A fitted model's guesses for known or invented materials (not first-principles results).

Calculations on the In0.625Ga0.375Sb/Al0.875Ga0.125Sb heterojunction on InAs(001) with ML-HSE06 + spin-orbit coupling (remark: this method failed a lab check) yield a CBO (Al0.875Ga0.125Sb − In0.625Ga0.375Sb) of 0.57 eV. With ML-r2SCAN+rVV10 with HSE06 band edges, we obtain for the Li_Ca defect in Ca6Bi2AsP (space group P21/c) (remark: further charges may be stable) an acceptor ionization energy (0/1−) of 0.18 eV.